HgCdI4 (P2/m) / ML-r²SCAN+rVV10 / hole mass 1.04 m_e
Ba3Sr3Sb2N2 (P63/mmc), O on Sb's site / ML-r²SCAN+rVV10 with HSE06 band edges (remark: further charges may be stable) / transition level above valence band (+1/0) 0.79 eV
Ga2CdMg (P4/mmm) / ML-r2SCAN / phonon-limited resistivity at 300 K 7.2 μΩ cm
amorphous 89Al2O3–11P2O5 (mol%) / ML-r²SCAN+rVV10 (remark: a learned potential made the glass) / density 3.05 g/cm³
AlP0.1875As0.8125/Hg0.5625Cd0.4375S0.75Te0.25 interface, (001) orientation, at the in-plane lattice constant of ZnTe / ML-HSE06 + spin-orbit coupling (remark: this method failed a lab check) / hole barrier from the first layer into the second 0.19 eV
SiSe3 (P2_1/m), Se vacancy, in the growth that favours it most / ML-r²SCAN+rVV10 with HSE06 band edges (remark: further charges may be stable) / formation energy with Fermi level in mid gap 0.94 eV
Mg(10-10)/In5Cl9(10-11) interface / ML-r²SCAN+rVV10 with HSE06 band edges (remark: this method failed a lab check) / electron barrier 0.34 eV
RhLa3O6 (Ia-3), native La interstitial, in the growth that favours it most / ML-r²SCAN with HSE06 band edges (remark: further charges may be stable) / formation energy with Fermi level in mid gap 4.02 eV
LaYC2 (Amm2) / ML-PBEsol / predicted band gap 0.00 eV
Ru2MgTe5 (Pmn2_1) / ML-r2SCAN / mean electron mass 0.96 m_e
GaNb3C2 (P6_3/mmc) / ML-r²SCAN+rVV10 / energy of formation -0.68 eV/atom
a-Al0.95Si0.05O1.286N0.159 / ML-r²SCAN+rVV10 (remark: a learned potential made the glass) / Young's modulus 168 GPa
NiCl2·4H2O (P2_1/c), at 300 K / ML-r²SCAN+U / isotopically pure lattice thermal conductivity 2.00 W/(m K)
InZn2AgS4 (P1) / ML-r²SCAN+rVV10 (remark: without LO-TO splitting) / top optical phonon 339 cm-1
HgCd2F6 (P-3m1) / ML-HSE06 / predicted band gap 3.83 eV
CsH2NbO4 (1 1 0) surface (Fdd2) / ML-r2SCAN / surface energy 0.23 J/m2